A fitted model's guesses for materials that may not exist (not simulated directly)

Within ML-r²SCAN+rVV10, InZr (space group Pm-3m, #221) is found to have a modulus of rigidity (G) of 43.8 GPa.
Y2Zn12GaCu4 (space group Amm2) was studied in ML-r²SCAN, where its modulus of rigidity (G) equals 47.0 GPa.
SnMg<sub>2</sub>Y<sub>8</sub> (space group C2/m, #12) was studied in ML-r²SCAN, where its modulus of rigidity (G) equals 23.1 GPa.
Within ML-GGA-PBEsol, Hf<sub>4</sub>CuBi<sub>2</sub>S<sub>11</sub>Br (space group P2<sub>1</sub>/m, #11) is found to have a modulus of rigidity (G) of 18.6 GPa.